Estimates, from a fitted model

ML-estimated fundamental band gap [electron volts]
Cs$_{2}$SnBr$_{4.1}$Cl$_{1.9}$ | 3.30
SnSiO$_{3}$ [R$\bar{3}$] | 3.38
Nb$_{4}$SrO$_{11}$ | 3.47
Eu$_{17}$GeSe$_{7}$S$_{12}$ | 1.68
PrRb$_{6}$H$_{4}$N$_{2}$O$_{7}$ [C2/c] | 3.35
InCuBa$_{2}$Se$_{4}$ | 1.80
Ag0.4Tl1.6SnTe3 | 0.31
C$_{7}$H$_{9}$N$_{2.1}$As$_{0.9}$O$_{4}$ | 3.43
CsGaGe₂S₆ | 3.26
Cu$_{0.51}$Zn$_{0.49}$Cr$_{2}$Se$_{4}$ | 1.00
Al$_{0.5}$La$_{0.5}$N | 3.35
NaMgP | 1.88
Ir$_{4}$ZrPr$_{4}$SO$_{15}$ | 1.87
Zn$_{0.34}$Ca$_{0.66}$Ga$_{2}$O$_{4}$ | 4.51
GeSe$_{0.25}$S$_{0.75}$ | 1.46
SrSi$_{0.97}$Zr$_{0.03}$O$_{3}$ | 6.88
Ga$_{5}$Cs$_{4}$P$_{3}$Se$_{14}$S$_{3}$ | 2.53
CsIn$_{0.09}$W$_{1.91}$O$_{6}$ | 3.10
Ge$_{0.03}$S$_{2}$Si$_{0.97}$ | 3.67
P$_{3}$Pt$_{2}$I | 0.88
BrCl | 2.50
GeSe0.36O0.64 | 1.70
KHfAsSe5 | 1.53
Gd2S0.95Se0.05O2 | 4.41